{"formula": "cubic Al3In9SbAs11", "sg": "#216", "xc": "ML-r2SCAN", "vibrational free energy at 1000 K [meV atom⁻¹]": -421}
{"formula": "NaLiTc2O8", "sg": "I41/a", "xc": "ML-r2SCAN", "vibrational free energy at 1000 K [meV atom⁻¹]": -244}
{"formula": "orthorhombic Li2GeO3", "sg": "#36", "xc": "ML-r2SCAN", "vibrational free energy at 1000 K [meV atom⁻¹]": -163}
{"formula": "monoclinic FeInTiS3", "sg": "#11", "xc": "ML-r2SCAN+rVV10", "vibrational free energy at 1000 K [meV atom⁻¹]": -379}
{"formula": "triclinic Sr2Ta2ZnCrO10", "sg": "#2", "xc": "ML-r2SCAN", "vibrational free energy at 1000 K [meV atom⁻¹]": -236}
{"formula": "tetragonal ScNiGeO6", "sg": "#102", "xc": "ML-r2SCAN+U", "vibrational free energy at 1000 K [meV atom⁻¹]": -170}
{"formula": "hexagonal K2Pr2Te11Mo3Se3", "sg": "#187", "xc": "ML-r2SCAN+rVV10", "vibrational free energy at 1000 K [meV atom⁻¹]": -492}
{"formula": "tetragonal Cu2Te2Se5Br2", "sg": "#81", "xc": "ML-r2SCAN", "vibrational free energy at 1000 K [meV atom⁻¹]": -492}
{"formula": "orthorhombic Al5As3Se3", "sg": "#25", "xc": "ML-r2SCAN", "vibrational free energy at 1000 K [meV atom⁻¹]": -338}
{"formula": "orthorhombic ScFeGe", "sg": "#62", "xc": "ML-r2SCAN", "vibrational free energy at 1000 K [meV atom⁻¹]": -350}
{"formula": "orthorhombic Sr8Ga5N10At", "sg": "#74", "xc": "ML-r2SCAN", "vibrational free energy at 1000 K [meV atom⁻¹]": -308}
{"formula": "rhombohedral Ca6YSc(BO3)6", "sg": "#148", "xc": "ML-r2SCAN", "vibrational free energy at 1000 K [meV atom⁻¹]": -161}